1. C13H13AgN2O2S (space group P-1): ML-r2SCAN+rVV10 shifted to the HSE06 gap refractive index extrapolated to infinite wavelength 1.83
2. MoSeS (space group P63mc), Br on S's site: ML-hybrid DFT (HSE06) (remark: further charges may be stable) donor ionization energy (0/+1) 0.41 eV
3. monoclinic Mo$_2$SiO$_6$ (space group No. 15): ML-DFT (r2SCAN) largest phonon band gap 86 cm-1
4. Zn$_x$Cd$_{1-x}$Se (x = 0.6875)/In$_x$Al$_{1-x}$As (x = 0.75) heterostructure, strained to InAs (001): ML-HSE06+SOC estimated band gap of Zn$_{0.6875}$Cd$_{0.3125}$Se 1.42 eV